Surrogate-model predictions

Calculations on the PaIr3 (111)/SmRh (110) interface with surrogate r2SCAN+rVV10 yield a separation work of 3.63 J m⁻². Calculations on Nb (110) on top of Li2SiO3 (100) with surrogate r2SCAN+rVV10 (remark: this method failed a lab check: a work of adhesion's change between two substrates) yield an ideal work of separation (W_sep) of 0.74 J m⁻².